The (107) surface plane of Pt4Mg4Sr3 (space group Immm) was studied in ML-RPBE, where its DFT-RPBE adsorption energy E_ads of O equals -1.32 eV.
An O-on-F antisite (O(F)) in TaMgO3F (space group P-1) was studied in ML-r2SCAN with HSE06 band edges (remark: further charges may be stable), where its transition level ε(0/-) measured from the VBM equals 1.96 eV.
Zr7Ti16MoN24 (space group I4/mmm) was studied in ML-DFT (r2SCAN), where its bulk elastic modulus equals 279 GPa.
The (102) surface plane of Zr4Ti5N10 (space group C2/m) was studied in ML-DFT (r2SCAN), where its surface energy per unit area equals 1.42 J m⁻².
Within ML-DFT (r2SCAN), crystalline Ti3TaN4/a-Al2O3, interfacial oxygen 4.5 nm⁻² (remark: a learned potential made the glass; this method failed a lab check) is found to have an effective work function of the metal on the dielectric of 5.22 eV.
R-3m Sb2Te3(0001) on Pnma PbBr2(001) was studied in ML-r2SCAN+rVV10 with HSE06 band edges, where its barrier height for holes going from the film to the substrate equals 2.01 eV.
Ba5B3O9F (space group C2221) was studied in ML-DFT (r2SCAN) (remark: without LO-TO splitting), where its top zone-centre optical mode equals 1295 cm⁻¹.
Within ML-HSE06 with spin–orbit coupling, the Al0.6875Ga0.3125As–In0.0625Al0.8125Ga0.125As heterointerface, (001) orientation, at the in-plane lattice constant of GaAs (remark: this method failed a lab check) is found to have a barrier height for holes going from the first layer to the second layer of 0.04 eV.
amorphous 34.2Ta2O5-38.9SiO2-26.8HfO2 (mol%) was studied in ML-r2SCAN+rVV10 (remark: a learned potential made the glass), where its mass density ρm equals 6.26 g/cm3.
TlGeTe2 (space group P-421m) was studied in ML-r2SCAN and r2SCAN+rVV10, where its static relative permittivity equals 30.0.
Within ML-r2SCAN with HSE06 band edges, La on Hg's site in Mg3HgO4 (space group Cmmm) (remark: further charges may be stable) is found to have a transition level ε(+/0) measured from the VBM of 2.12 eV.
Within ML-hybrid DFT (HSE06), the (120) surface plane of ZnCd2As6 (space group F222) (from the bulk band edges) is found to have an E_vac − E_VBM of 5.18 eV.
Within ML-DFT (r2SCAN), CoNiO3 (space group Fddd) (temperature: 300) is found to have a Tr(κL)/3 of the isotopically pure material at 300 K (BTE, r2SCAN functional) of 37 W/mK.
Within ML-DFT (PBEsol), the (111) surface plane of Ag3Cr (space group Pm-3m) is found to have a workfunction of 4.50 eV.
Within ML-r2SCAN+rVV10, C2H6N4NaO4As (space group P-1) (remark: without LO-TO splitting) is found to have a top zone-centre optical mode of 3706 cm⁻¹.
CuLu3O5 (space group P21/c) was studied in ML-DFT (r2SCAN), where its E_f equals -3.25 eV per atom.